formula, theory, remark, ideal work of separation (W_sep) [J m⁻²]
trigonal ZrS₂(0001) grown on cubic GaN(110), ML-r²SCAN+rVV10, this method failed a lab check, 0.42
tetragonal Cu₂CdSnS₄(001) grown on cubic CsF(100), ML-r²SCAN+rVV10, this method failed a lab check, 0.39
P-3m1 HfS2(0001) on I41/a SrZnF4(001), ML-r²SCAN+rVV10, this method failed a lab check, 0.29
P41212 Ti5Si4(001) on R-3 ScCl3(0001), ML-r²SCAN+rVV10, this method failed a lab check, 0.72